To the reader: each result here is what a machine-learned model estimates the named functional would give, not a calculation or measurement. Some random noise has been added.

Within surrogate HSE06, the binding energy (separated minus paired, all defects neutral) for an interstitial Sc atom as a nearest neighbour of substitutional F on the O site in Cu2O comes to 2.3 eV.
With surrogate HSE06, the binding energy for a complex of interstitial Pt and the Hf_i defect at nearest-neighbour separation in fluorite CeO2 (remark: all defects neutral) is 0.1 eV.
At the surrogate HSE06 level, the complex binding energy (sum of the two neutral formation energies minus that of the neutral pair) for a pair of adjacent defects in HfO2 (Pca21) comprising In on the Hf sublattice and a single N atom replacing O is 0.6 eV.
Here the binding energy (cost of moving the two defects far apart, all species neutral) for one Mg atom in place of a host B atom adjacent to an empty As lattice site in BAs is given by surrogate HSE06 as about 3.01 eV.
We report the surrogate HSE06 binding energy for one Ni atom in an interstitial position adjacent to P at a site normally held by N in BN (F-43m) (remark: all defects neutral) as 1.40 eV.
Method: surrogate HSE06; property: binding energy (cost of moving the two defects far apart, all species neutral); structure: one S atom in place of a host Te atom and a single Nb interstitial on neighbouring sites in zinc-blende CdTe; value: 0.45 eV.
The surrogate HSE06 prediction for the pair binding energy of MgO containing the Ag_Mg substitutional defect and an extra Cu atom between lattice sites as nearest neighbours (remark: all defects neutral) is 5.65 eV.
Question: For the 1NN complex of one Cl atom in place of a host Se atom with H at an interstitial site in bulk 2H-WSe2, what is the binding energy (drop in energy from two distant neutral defects to one neutral pair) in surrogate HSE06? Answer: 0.3 eV.
In the surrogate HSE06 description of Pd at a site normally held by Hf immediately neighbouring the Si-on-Hf substitution in Hf0.5Zr0.5O2 in hafnia's polar orthorhombic form, with Hf and Zr in alternate (001) planes, the pair dissociation energy (energy needed to split the neutral pair into isolated neutral defects) is 0.5 eV.
The surrogate HSE06 prediction for the pair stabilization energy (energy saved by combining two neutral defects into a neutral complex) of interstitial Ni with B occupying one Zn site as its nearest neighbour in ZnTe (F-43m) is 0.6 eV.
Here the defect-pair binding energy for the nearest-neighbour pair of Pt substituting for Sn and the Sn monovacancy in SnO2 (remark: all defects neutral) is given by surrogate HSE06 as 1.1 eV.
For the neutral complex binding energy of an added B atom on top of the layer and B substituting for W side by side in monolayer WSe2, surrogate HSE06 yields 3.8 eV.
